Estimated by a model fitted to DFT

BaF$_2$(111)/SnTe(100); ML-r2SCAN+rVV10; interface separation energy 0.28 J/m²
Sr(111)/matlockite-type BiOCl(001) interface; ML-r2SCAN+rVV10 (remark: this method failed a lab check: a work of adhesion's change between two substrates); work of interfacial separation per unit area 0.84 J/m²
WC(10$\bar{1}$0)/ScRh$_3$(110); ML-r2SCAN+rVV10; interface separation energy 4.73 J/m²
Pnma PtSi(011) on C2/m Nb6C5(110); ML-r2SCAN+rVV10; interface separation energy 3.06 J/m²
MgAl$_2$Se$_4$(0001)/SiSe$_2$(100); ML-r2SCAN+rVV10; interface separation energy 0.15 J/m²
CoAl(100)/Ge(111); ML-r2SCAN+rVV10 (remark: this method failed a lab check: work of separation); interface separation energy 4.02 J/m²
P6222 NbSi2(0001) on Fm-3m Pb(100); ML-r2SCAN+rVV10; interface separation energy 1.59 J/m²
Nb$_2$Se$_3$(10$\bar{1}$)/cubic NbN(100); ML-r2SCAN+rVV10; interface separation energy 1.17 J/m²
HfTe$_2$(0001)/TaS$_2$(0001); ML-r2SCAN+rVV10; interface separation energy 0.35 J/m²
W$_2$C(101)/Hf$_5$Ge$_3$(0001); ML-r2SCAN+rVV10; interface separation energy 4.57 J/m²
Y$_6$WO$_{12}$(10$\bar{1}$1)/AlF$_3$(0001); ML-r2SCAN+rVV10; interface separation energy 2.08 J/m²
YPtSb(100)/RuSb$_2$(101); ML-r2SCAN+rVV10; interface separation energy 2.06 J/m²
SrTl(110)/Fe$_3$Al(110); ML-r2SCAN+rVV10; interface separation energy 2.24 J/m²
Ac(100)/SrO(100); ML-r2SCAN+rVV10 (remark: this method failed a lab check: work of separation); interface separation energy 0.75 J/m²
Ti$_2$AlC(0001)/LaVO$_4$(010); ML-r2SCAN+rVV10 (remark: this method failed a lab check: work of separation); interface separation energy 2.64 J/m²
Li$_2$Se(110)/SrS$_2$(001); ML-r2SCAN+rVV10; interface separation energy 0.71 J/m²
Ti$_3$O(10$\bar{1}$0)/Ni$_3$Si(110); ML-r2SCAN+rVV10; interface separation energy 4.66 J/m²
Zn(0001)/pseudobrookite-type Ta$_3$N$_5$(110) interface; ML-r2SCAN+rVV10 (remark: this method failed its lab check); work of interfacial separation per unit area 0.88 J/m²
PdSb$_2$(110)/RuTe$_2$(110); ML-r2SCAN+rVV10 (remark: this method failed a lab check: work of separation); interface separation energy 2.13 J/m²
Cu$_2$GeTe$_3$(010)/HfC(100); ML-r2SCAN+rVV10; interface separation energy 0.94 J/m²
Pm-3m Ti3AlC(100) on P63/mmc Co(0001); ML-r2SCAN+rVV10; interface separation energy 4.22 J/m²
P42/mnm RuO2(110) on Pmmn Ag3Sn(001); ML-r2SCAN+rVV10; interface separation energy 1.49 J/m²
α-W(100)/GaSb(100); ML-r2SCAN+rVV10 (remark: this method failed a lab check: work of separation); interface separation energy 3.36 J/m²
Sr(001)/ilmenite-type MgTiO$_3$(0001) interface; ML-r2SCAN+rVV10 (remark: this method failed a lab check: a work of adhesion's change between two substrates); work of interfacial separation per unit area 1.41 J/m²